Surrogate-model predictions for real and hypothetical materials (not calculations).

ML-r2SCAN meta-GGA run on GaBr3 in Fd-3m, cubic finished: Fröhlich α (holes) = 5
ML-r2SCAN meta-GGA run on HfCo3 in Pm-3m, neutral Hf vacancy, Hf-rich finished: E_f (unrelaxed) = 3.6 eV
ML-r2SCAN meta-GGA run on Sr2Au3Al4Ge in P-4m2 finished: interband ε2 at 5 eV = 5.5
ML-r2SCAN with spin–orbit coupling run on Co2Sr2LiN3 in C2/c, monoclinic finished: r2SCAN gap with SOC = 0.5 eV